Estimates, from a fitted model

Each compound, then its ML-estimated lattice thermal conductivity κ_L [W/m·K]
ZrNiPb | 7.0
LuCo4As | 5.2
InCu0.89Ag0.11Te2 | 2.94
Cs3Ta2SbTe11 | 0.477
MnSeTe | 2.14
BiP (bismuth phosphide) | 3.56
Si7H7BrO2 (P2_1) | 3.43
Eu0.48Sr0.48Fe4Sb11.94 | 1.48
BaMg2As2 (P-3m1) | 5.2
TbAl2Se (Im-3) | 4.33
YGa3 | 3.57
BeAl4Sb4Te | 14.2
TbTl9S6 | 0.56
YbBe2Sb2 (P-3m1) | 6.6
ZnSb4 | 1.78
TmSb12Co4 | 1.92
As3Br7NbPS2 | 0.76
Ba3GaSb3 | 0.81
La0.085Nd0.765Fe4Sb12 (Im-3) | 1.22
CsCoSn | 1.66
Ba2CuAl7 | 3.17
Ba0.2852Eu0.6348Fe4Sb12.04 | 1.54
BaSr2MgZn2As4 | 1.81
GaPdSb | 3.54